# Surrogate-model predictions (not simulated directly)

[ML-r2SCAN+rVV10 shifted to the HSE06 gap] FrAl4Cu3Te6I5 in No. 160: coefficient of direct absorption for 589 nm light = 2 per μm
[ML-r2SCAN+rVV10 shifted to the HSE06 gap] Li2SnS3 in No. 36: coefficient of direct absorption for 589 nm light = 0 per μm
[ML-r2SCAN+rVV10 shifted to the HSE06 gap] C10H9BrO3 in No. 59: coefficient of direct absorption for 589 nm light = 0 per μm
[ML-r2SCAN+U shifted to the HSE06 gap] La2ZnCuNi2P4O17 in No. 1: coefficient of direct absorption for 589 nm light = 0 per μm
[ML-r2SCAN shifted to the HSE06 gap] CsLa(SO4)2 in No. 14: coefficient of direct absorption for 589 nm light = 0 per μm
[ML-r2SCAN shifted to the HSE06 gap+SOC] Rb3AtBr2 in No. 164: coefficient of direct absorption for 589 nm light = 0 per μm
[ML-r2SCAN shifted to the HSE06 gap] Ba4ReSe3F9 in No. 12: coefficient of direct absorption for 589 nm light = 1 per μm
[ML-r2SCAN+rVV10 shifted to the HSE06 gap] NaGaCl4 in No. 112: coefficient of direct absorption for 589 nm light = 0 per μm
[ML-r2SCAN shifted to the HSE06 gap] Ag3MgCd2F9 in No. 164: coefficient of direct absorption for 589 nm light = 0 per μm
[ML-r2SCAN shifted to the HSE06 gap] Ba2LaAgF8 in No. 139: coefficient of direct absorption for 589 nm light = 0 per μm
[ML-r2SCAN shifted to the HSE06 gap] SrGeSeO6 in No. 99: coefficient of direct absorption for 589 nm light = 0 per μm
[ML-r2SCAN+rVV10 shifted to the HSE06 gap] Li4La7Os3Br24 in No. 5: coefficient of direct absorption for 589 nm light = 2 per μm